Surrogate-model predictions

Fd-3m LiGa(110) on Fm-3m SrTe(100) by ML-predicted r2SCAN+rVV10 (remark: this method failed a lab check: work of separation) -> ideal work of separation 0.47 J/m²
NdS (100) [Fm-3m]/CrB4 (101) [Pnnm] interface by ML-predicted r2SCAN+rVV10 -> ideal work of separation 1.99 J/m²
MgF2 (100) [P42/mnm]/ScN (100) [Fm-3m] interface by ML-predicted r2SCAN+rVV10 -> ideal work of separation 0.47 J/m²
Mo2GaC (0001) [P63/mmc]/Hf2Ge (101) [I4/mcm] interface by ML-predicted r2SCAN+rVV10 -> ideal work of separation 4.39 J/m²
Y5Ge3 (10-10) [P63/mcm]/PbSe (110) [Fm-3m] interface by ML-predicted r2SCAN+rVV10 (remark: this method failed a lab check: work of separation) -> ideal work of separation 1.96 J/m²
CsCuO (010) [Cmcm]/Na2Te (111) [Fm-3m] interface by ML-predicted r2SCAN+rVV10 -> ideal work of separation 0.4 J/m²
Ba2ZrO4 (001) [I4/mmm]/YPtSb (100) [F-43m] interface by ML-predicted r2SCAN+rVV10 -> ideal work of separation 0.8 J/m²
Ce (111) on Ta2O5 (100) by ML-predicted r2SCAN+rVV10 (remark: this method failed a lab check: a work of adhesion's change between two substrates) -> ideal work of separation 1.98 J/m²
CoSi2 (111) [Fm-3m]/ZnS (10-10) [P63mc] interface by ML-predicted r2SCAN+rVV10 (remark: this method failed a lab check: work of separation) -> ideal work of separation 1.12 J/m²
MgCu2 (110) [Fd-3m]/Mo5Si3 (110) [I4/mcm] interface by ML-predicted r2SCAN+rVV10 -> ideal work of separation 3.49 J/m²
Ru7B3 (10-10) [P63mc]/LaSn3 (100) [Pm-3m] interface by ML-predicted r2SCAN+rVV10 -> ideal work of separation 3.1 J/m²
Ti (0001) on Si-terminated W5Si3 (110) by ML-predicted r2SCAN+rVV10 (remark: this method has passed no lab check, and failed one on pairs that react) -> ideal work of separation 4.67 J/m²
P63/mmc MnBi(10-10) on P42/nmc Nb4O5(100) by ML-predicted r2SCAN+rVV10 -> ideal work of separation 1.94 J/m²
Ti8Se3 (001) [C2/m]/SiGe (110) [F-43m] interface by ML-predicted r2SCAN+rVV10 (remark: this method failed a lab check: work of separation) -> ideal work of separation 2.6 J/m²
CrB (111) [Cmcm]/BaMoO3 (100) [Pm-3m] interface by ML-predicted r2SCAN+rVV10 -> ideal work of separation 2.49 J/m²
Al (110) [Fm-3m]/AuSn (10-11) [P63/mmc] interface by ML-predicted r2SCAN+rVV10 -> ideal work of separation 1.93 J/m²
CuAl (001) [C2/m]/KF (100) [Fm-3m] interface by ML-predicted r2SCAN+rVV10 (remark: this method failed a lab check: work of separation) -> ideal work of separation 0.56 J/m²
Hf (0001) on KMgF3 (110) by ML-predicted r2SCAN+rVV10 (remark: this method failed a lab check: a work of adhesion's change between two substrates) -> ideal work of separation 0.96 J/m²
Pm-3m TbHg(111) on I4/mmm TiAl3(001) by ML-predicted r2SCAN+rVV10 -> ideal work of separation 2.6 J/m²
Ti5Si3 (10-10) [P63/mcm]/Sr2GeSe4 (010) [Ama2] interface by ML-predicted r2SCAN+rVV10 (remark: this method failed a lab check: work of separation) -> ideal work of separation 2.29 J/m²
NiAl (110) on MgWO4 (010) by ML-predicted r2SCAN+rVV10 (remark: this method failed a lab check: a work of adhesion's change between two substrates) -> ideal work of separation 0.72 J/m²
Sn (100) [I41/amd]/NdBO3 (011) [Pnma] interface by ML-predicted r2SCAN+rVV10 (remark: this method failed a lab check: work of separation) -> ideal work of separation 0.57 J/m²
Os (10-10) [P63/mmc]/IrO2 (100) [P42/mnm] interface by ML-predicted r2SCAN+rVV10 -> ideal work of separation 3.46 J/m²
TaAs (103) [I41md]/TiC (100) [Fm-3m] interface by ML-predicted r2SCAN+rVV10 -> ideal work of separation 1.28 J/m²